Estimates for ideal, clean interfaces

* CuAu(101) on V-ended VB2(0001) (aluminium diboride structure): ML-r2SCAN+rVV10 (remark: this method has passed no lab check, and failed one on pairs that react) work of separation 4.05 J/m²
* orthorhombic BaGeO3 (001)/cubic GaSb (110) interface: ML-r2SCAN+rVV10 work of separation 0.38 J/m²
* Au(001) on In2O3(11−20) (corundum structure): ML-r2SCAN+rVV10 (remark: this method failed a lab check: a work of adhesion's change between two substrates) work of separation 1.09 J/m²
* cubic BaMoO3 (100)/hexagonal WSe2 (0001) interface: ML-r2SCAN+rVV10 (remark: this method failed a lab check: work of separation) work of separation 0.91 J/m²
* P42/mbc SeO2(100) on P3121 AlPO4(0001): ML-r2SCAN+rVV10 work of separation 1.09 J/m²
* body-centered tetragonal In (001)/rhombohedral BiFeO3 (11-20) interface: ML-r2SCAN+rVV10 (remark: this method failed a lab check: work of separation) work of separation 1.01 J/m²
* kagome CoSn (20-21)/tetragonal CuInS2 (101) interface: ML-r2SCAN+rVV10 (remark: this method failed a lab check: work of separation) work of separation 1.31 J/m²
* I41/amd Sn(110) on P63/mmc Pm(0001): ML-r2SCAN+rVV10 work of separation 2.4 J/m²
* C2/m HgCdO2(11-1) on Pmn21 AgCu2PS4(010): ML-r2SCAN+rVV10 work of separation 0.67 J/m²
* C2/m Ca3V2O8(100) on I4/mmm Bi2O2Te(112): ML-r2SCAN+rVV10 work of separation 1.17 J/m²
* cubic RbI (110)/cubic Rb2PbCl6 (100) interface: ML-r2SCAN+rVV10 work of separation 0.23 J/m²
* Fm-3m Th(100) on Pm-3m YbPd(111): ML-r2SCAN+rVV10 work of separation 2.98 J/m²
* P-6m2 WN(10-10) on I4/m Ti4O5(100): ML-r2SCAN+rVV10 work of separation 2.52 J/m²
* tetragonal Ti2N (210)/hexagonal SrPd5 (0001) interface: ML-r2SCAN+rVV10 work of separation 4.55 J/m²
* rock-salt MgO (100)/tetragonal Cs2HgO2 (001) interface: ML-r2SCAN+rVV10 work of separation 0.3 J/m²
* R-3 CaSnO3(0001) on P4/nmm BiOI(001): ML-r2SCAN+rVV10 work of separation 0.35 J/m²
* tetragonal Pd4S (110)/perovskite Ti3AlC (100) interface: ML-r2SCAN+rVV10 work of separation 4.62 J/m²
* hexagonal Si3N4 (10-10)/monoclinic Bi2Se3O10 (110) interface: ML-r2SCAN+rVV10 work of separation 1.18 J/m²
* tetragonal CuInSe2 (110)/orthorhombic LaInO3 (100) interface: ML-r2SCAN+rVV10 work of separation 1.06 J/m²
* tetragonal SnO2 (100)/tetragonal AlInP2 (112) [zincblende (110)] interface: ML-r2SCAN+rVV10 work of separation 1.52 J/m²
* hexagonal Co (0001)/cubic Cu3Au (110) interface: ML-r2SCAN+rVV10 work of separation 2.99 J/m²
* body-centered tetragonal In (110)/tetragonal TeO2 (100) interface: ML-r2SCAN+rVV10 (remark: this method failed a lab check: work of separation) work of separation 0.76 J/m²
* cubic Mo3Ge (111)/tetragonal Nb4O5 (201) interface: ML-r2SCAN+rVV10 work of separation 2.96 J/m²
* CsCl-type NdCd (100)/rhombohedral B6As (10-11) interface: ML-r2SCAN+rVV10 (remark: this method failed a lab check: work of separation) work of separation 3.31 J/m²